Formula  Space group  Method  Static dielectric constant
BiKS2  P21/c  ML-r2SCAN and r2SCAN+rVV10  20
GaInS5Sr2  Cmc21  ML-r2SCAN  15
La3Zr2NpS2O17  P-1  ML-r2SCAN  16
InNaSe2  I-42d  ML-r2SCAN  8
K2Na2Sn3Pb3S8  P1  ML-r2SCAN  30
MnO4Zr  Pmc21  ML-r2SCAN+U, with HSE06's ε∞  21
BaSr4Cu2N4  P1  ML-r2SCANh  17
AgCo4InSe8  F-43m  ML-r2SCAN  16
Tl2ScPuS4  P2/m  ML-r2SCAN and r2SCAN+rVV10  24
AgBaO3Y  P21/m  ML-r2SCAN  13
Bi3LiS5  C2/m  ML-r2SCAN+rVV10  109
C11H9NO4  P-62m  ML-r2SCAN  4.1
BaCaCoO4  P21/m  ML-r2SCAN+U  14
ordered SrHf0.5Zr0.5O3  P21/c  ML-r2SCAN  31
CuF5Yb  C2/c  ML-r2SCAN and HSE06  7
Na2O7S2  Imma  ML-r2SCAN  5.4
CrHfO4  C2/m  ML-r2SCAN+U, with HSE06's ε∞  23
Ge10LiMoSe4Te8  Cm  ML-r2SCAN and r2SCAN+rVV10  63
double perovskite CaO6Sr2Te  -  ML-r2SCAN  13
Ga4In2O9  P-3c1  ML-r2SCAN  15
Ni4O5Zn  Pm  ML-r2SCAN+U and HSE06  12
Ag2S  P42/mnm  ML-r2SCAN  10
Ca5O8Sc2  C2/m  ML-r2SCANh  17
CsK2PaF8  I-4m2  ML-r2SCAN and HSE06  7
Cu3Al2CrO6  C2/m  ML-r2SCAN+U, with HSE06's ε∞  9
Ca2MgO18Si4Sn3Ti2  P-1  ML-r2SCANh  20
F4TiTl  C2/c  ML-r2SCAN+U and HSE06  15
F5Sb  I4/m  ML-r2SCAN and r2SCAN+rVV10  5.1
CrSbSe3  Pnma  ML-r2SCAN+rVV10 and HSE06  29
HNSr2  R-3m  ML-r2SCANh  18
AgCu3P8  P21/c  ML-r2SCAN  16
S2Sc2Se3Te2Y2  P-1  ML-r2SCAN and r2SCAN+rVV10  19